compound	symmetry	theory	formation energy [eV/atom]
barium strontium calcium sulfide (Ba4Sr2Ca3S9)	P2/c, #13	ML-r²SCAN	-2.4
sodium zirconium selenide (NaZrSe2)	I41/amd, #141	ML-vdW-DF-cx	-1.3